amorphous GeSbP (atomic ratio Ge:Sb:P = 56:7:37); ML-r²SCAN with HSE06's shift (remark: a learned potential made the glass; this method failed a lab check); predicted E_g (Tauc) 0.59 eV
amorphous W–Si–O–N (19.7 at.% W, 11.6 at.% Si, 41.9 at.% O and 26.8 at.% N); ML-r²SCAN with HSE06's shift (remark: a learned potential made the glass; this method failed a lab check); predicted E_g (Tauc) 3.24 eV
amorphous Pb–Ge–O (32.7 at.% Pb, 11.5 at.% Ge and 55.8 at.% O); ML-r²SCAN with HSE06's shift (remark: a learned potential made the glass; this method failed a lab check); predicted E_g (Tauc) 3.07 eV
amorphous Si–Ca–O (31 at.% Si, 3.4 at.% Ca and 65.5 at.% O); ML-r²SCAN with HSE06's shift (remark: a learned potential made the glass; this method failed a lab check); predicted E_g (Tauc) 7.20 eV
amorphous GaPbTe (atomic ratio Ga:Pb:Te = 14:9:77); ML-r²SCAN with HSE06's shift (remark: a learned potential made the glass; this method failed a lab check); predicted E_g (Tauc) 0.60 eV
amorphous B–Si–K–O (17.9 at.% B, 16.7 at.% Si, 3.4 at.% K and 62 at.% O); ML-r²SCAN with HSE06's shift (remark: a learned potential made the glass; this method failed a lab check); predicted E_g (Tauc) 7.68 eV
amorphous Y–Al–Zr–O (17.5 at.% Y, 15.5 at.% Al, 5.8 at.% Zr and 61.2 at.% O); ML-r²SCAN with HSE06's shift (remark: a learned potential made the glass; this method failed a lab check); predicted E_g (Tauc) 5.55 eV
amorphous SbSe (atomic ratio Sb:Se = 18:82); ML-r²SCAN with HSE06's shift (remark: a learned potential made the glass; this method failed a lab check); predicted E_g (Tauc) 1.24 eV
amorphous Al–Si–Sc–O–N (20.5 at.% Al, 11.3 at.% Si, 8.5 at.% Sc, 47.2 at.% O and 12.5 at.% N); ML-r²SCAN with HSE06's shift (remark: a learned potential made the glass; this method failed a lab check); predicted E_g (Tauc) 4.93 eV
amorphous Hf39Ti31Lu30 oxide; ML-r²SCAN with HSE06's shift (remark: a learned potential made the glass; this method failed a lab check); predicted E_g (Tauc) 4.37 eV
amorphous GeS (atomic ratio Ge:S = 13:87); ML-r²SCAN with HSE06's shift (remark: a learned potential made the glass; this method failed a lab check); predicted E_g (Tauc) 2.45 eV
amorphous GeTeSe (atomic ratio Ge:Te:Se = 23:47:30); ML-r²SCAN with HSE06's shift (remark: a learned potential made the glass; this method failed a lab check); predicted E_g (Tauc) 0.89 eV
amorphous Sr–Si–P–O (16.5 at.% Sr, 13.1 at.% Si, 7.9 at.% P and 62.5 at.% O); ML-r²SCAN with HSE06's shift (remark: a learned potential made the glass; this method failed a lab check); predicted E_g (Tauc) 6.44 eV
amorphous La–Si–O (27.3 at.% La, 10.6 at.% Si and 62.1 at.% O); ML-r²SCAN with HSE06's shift (remark: a learned potential made the glass; this method failed a lab check); predicted E_g (Tauc) 5.54 eV
amorphous GaSiTeS (atomic ratio Ga:Si:Te:S = 39:25:25:11); ML-r²SCAN with HSE06's shift (remark: a learned potential made the glass; this method failed a lab check); predicted E_g (Tauc) 1.02 eV
amorphous Al–Hf–Lu–Si–O (19.5 at.% Al, 9 at.% Hf, 6 at.% Lu, 3 at.% Si and 62.4 at.% O); ML-r²SCAN with HSE06's shift (remark: a learned potential made the glass; this method failed a lab check); predicted E_g (Tauc) 5.87 eV
amorphous Ge18Te47S32Se3; ML-r²SCAN with HSE06's shift (remark: a learned potential made the glass; this method failed a lab check); predicted E_g (Tauc) 0.90 eV
amorphous Al–Ta–O (37.8 at.% Al, 1.6 at.% Ta and 60.6 at.% O); ML-r²SCAN with HSE06's shift (remark: a learned potential made the glass; this method failed a lab check); predicted E_g (Tauc) 5.54 eV
amorphous As77Mg7Te16; ML-r²SCAN with HSE06's shift (remark: a learned potential made the glass; this method failed a lab check); predicted E_g (Tauc) 0.77 eV
amorphous Zr–Si–Ba–O (16.5 at.% Zr, 13.3 at.% Si, 5.3 at.% Ba and 64.9 at.% O); ML-r²SCAN with HSE06's shift (remark: a learned potential made the glass; this method failed a lab check); predicted E_g (Tauc) 5.53 eV
amorphous Nb–Ti–Ge–O (19 at.% Nb, 7.8 at.% Ti, 3.3 at.% Ge and 69.8 at.% O); ML-r²SCAN with HSE06's shift (remark: a learned potential made the glass; this method failed a lab check); predicted E_g (Tauc) 4.16 eV
amorphous Co51Zr32Hf17 oxide; ML-r²SCAN with HSE06's shift (remark: a learned potential made the glass; this method failed a lab check); predicted E_g (Tauc) 4.20 eV
amorphous Si–Na–O (32.7 at.% Si, 1.4 at.% Na and 66 at.% O); ML-r²SCAN with HSE06's shift (remark: a learned potential made the glass; this method failed a lab check); predicted E_g (Tauc) 7.79 eV
amorphous Ge19In10Ti71; ML-r²SCAN with HSE06's shift (remark: a learned potential made the glass; this method failed a lab check); predicted E_g (Tauc) 2.75 eV